Machine-learning estimates, not calculations

| crystal | theory | remark | work of separation [J m⁻²] |
|---|---|---|---|
| tetragonal PbTiO3(100)/CaB2O4(001) stack | ML-estimated r²SCAN+rVV10 | - | 1.2 |
| ZrTe(10-11)/Sc2S3(001) stack | ML-estimated r²SCAN+rVV10 | this method failed a lab check: work of separation | 1.9 |
| MgMoN2(0001)/CdP2(110) stack | ML-estimated r²SCAN+rVV10 | - | 1.6 |
| Ta2C(01-11)/Ir3Ge7(110) stack | ML-estimated r²SCAN+rVV10 | - | 3 |
| Fe(110)/Ti3Ge(110) stack | ML-estimated r²SCAN+rVV10 | - | 4.1 |
| Sc(0001)/ZrO2(111) (baddeleyite structure) | ML-estimated r²SCAN+rVV10 | this method failed a lab check: a work of adhesion's change between two substrates | 2.2 |
| Be(0001) on Ti2N(101) (anti-rutile structure) | ML-estimated r²SCAN+rVV10 | this method has passed no lab check, and failed one on pairs that react | 3.2 |
| Ba2Nb5O9(001)/XeF2(101) stack | ML-estimated r²SCAN+rVV10 | this method failed a lab check: work of separation | 4 |
| Sb(0001) on C-ended Ti3AlC(111) (antiperovskite structure) | ML-estimated r²SCAN+rVV10 | this method has passed no lab check, and failed one on pairs that react | 1.3 |
| P4/mmm MnIr(101) on Fddd TiGe2(111) | ML-estimated r²SCAN+rVV10 | - | 3 |
| AgMg(110)/ZrO2(−111) (baddeleyite structure) | ML-estimated r²SCAN+rVV10 | this method failed a lab check: a work of adhesion's change between two substrates | 0.8 |
| Cr5B3(001)/NbP(001) stack | ML-estimated r²SCAN+rVV10 | - | 5.2 |
| I41md NbP(101) on I41md TaP(103) | ML-estimated r²SCAN+rVV10 | - | 2.5 |
| LaGa2(0001)/Rh2P(110) stack | ML-estimated r²SCAN+rVV10 | - | 2.9 |
| rhombohedral LaAlO3(11-20)/Hf2N2S(0001) stack | ML-estimated r²SCAN+rVV10 | - | 1.4 |
| HoTl(110)/PtTe2(0001) stack | ML-estimated r²SCAN+rVV10 | - | 1.3 |